Surrogate-model predictions for possibly hypothetical materials.

Crystal & Symmetry & Method & Compression modulus [GPa] \\
\hline
Pu₂V₂FeF₁₃ & P2₁, No. 4 & ML-r²SCAN+U & 70 \\